According to ML-r²SCAN, BiSb3O6 (No. 29) has a binding energy of the electron polaron of 131 meV.

According to ML-r²SCAN, Ag2MgSnS4 (I-4) has a binding energy of the electron polaron of 16 meV.

According to ML-r2SCAN+rVV10 and r2SCAN, PbBrF (P4/nmm) has a binding energy of the electron polaron of 75 meV.

According to ML-r²SCAN, Rh2GaScO6 (R3) has a binding energy of the electron polaron of 79 meV.

According to ML-r²SCAN, CuNa2As (No. 63) has a binding energy of the electron polaron of 15 meV.

According to ML-r2SCAN+rVV10 and r2SCAN, Ba3F8 (No. 14) has a binding energy of the electron polaron of 272 meV.

At the ML-r2SCAN+rVV10 and r2SCAN level, TbCsGeS4 (No. 4) shows a binding energy of the electron polaron of 90 meV.

At the ML-r2SCAN+rVV10 and r2SCAN level, YSbS4 (No. 2) shows a binding energy of the electron polaron of 42 meV.